# Properties predicted by machine learning for known or invented materials (not simulated directly)

ML-r²SCAN run on Zr3Co14Pt2 in Fd-3m finished: predicted band-gap energy = 0.00 eV
ML-HSE06 run on Mg2SnSiP4 in I-4, Ni substituting for Mg (remark: further charges may be stable) finished: E(0/-1) - E_VBM = 1.45 eV
ML-r²SCAN run on non-crystalline Si0.72Y0.28O1.196N0.442 (remark: a learned potential made the glass) finished: energy of formation = -2.60 eV per atom
ML-r²SCAN run on amorphous SiO2/HfO2 with an oxide layer of 75% Ho and 25% Zr (remark: a learned potential made the glass; this method failed a lab check; the HfO2 is largely crystalline) finished: ΔVt = -0.278 V
ML-r2SCAN+U run on BaVOF4 in Fdd2 finished: mh = 27.6 m_e
ML-r²SCAN run on a-SiO2/a-HfO2 interface with GdO_x interlayer (Gd dose 10.9×10¹⁴ cm⁻²) (remark: a learned potential made the glass; this method failed a lab check; the HfO2 is largely crystalline) finished: ΔVt = -0.446 V
ML-r2SCAN+rVV10 with HSE06 band edges run on MgF2 (110) (rutile type) covered by Ru (0001) finished: n-SBH = 3.10 eV
ML-r2SCAN+rVV10 run on Pd2Si (10−11) (Fe2P type) covered by Pd (001) (remark: this method failed a lab check) finished: work of separation (WoS) = 3.34 J/m2
ML-BEEF-vdW, on RPBE's structures run on Sc3ZrN (001) surface in Cm finished: CH3 adsorption energy (BEEF-vdW) = -0.34 eV
ML-r²SCAN run on VP contact to InAlAs2 (001) finished: energy per unit interface area = 1.44 J/m2
ML-HSE06 + SOC run on InGaP (50% In)/In0.875Ga0.125As0.1875P0.8125 heterojunction, strained to GaAs0.625Sb0.375 (110) (remark: this method failed a lab check) finished: valence band discontinuity ΔEv (positive if higher in In0.5Ga0.5P) = -0.05 eV
ML-r²SCAN run on Y2HgGe2 (210) surface in P4/mbm finished: surface energy σ = 1.02 J/m2
ML-r²SCAN run on AgAu2Zn in Cmmm finished: shear modulus μ = 25.6 GPa
ML-r2SCAN+rVV10 run on BeGa2SiAs4 (110) surface in I-42m finished: surface energy σ = 0.99 J/m2
ML-HSE06 run on Cu2CdSiTe2Se2 in Fmm2, Al substituting for Si (remark: further charges may be stable) finished: E(0/-1) - E_VBM = 0.04 eV
ML-r²SCAN run on AuGaGe (110) surface in F-43m finished: work function = 4.58 eV